SrBe15Te8S8 [C2] was studied in ML-HSEsol, where its predicted E_gap equals 2.73 eV.